Estimates, from a fitted model

Students should remember that Sr0.75Sc0.25FeO2.833 (strontium scandium iron oxide) has an ML-estimated bulk modulus of 140 GPa.
Specification: ML-estimated volume per atom of Na3GaB2O6, 11.22 Å³/atom
Sample: MoH6Er2S2NO. Known ML-estimated bandgap: 1.90 eV.
CdCu2SiSe4 -> ML-estimated band gap: 2.0 eV
At ambient conditions the ML-estimated electron effective mass of Cd1.15B0.85In0.85Sn0.15O4 is 0.297 m0.
Sample: Si7W3. Known ML-estimated Debye characteristic temperature: 610 kelvins.
K2CdGe2Te6 — ML-estimated band gap: 1.16 electron volts
Typical ML-estimated Debye temperature of LiFe0.31Mn0.69PO4: 519 K
pretty sure the ML-estimated elastic constant c33 of MgP2 (magnesium phosphide) is 80 gigapascals
Bear in mind that NdFeRuPbO6 has an ML-estimated band gap of 1.12 electron-volts.
The ML-estimated elastic constant C11 of TlNdO2 is 140 GPa.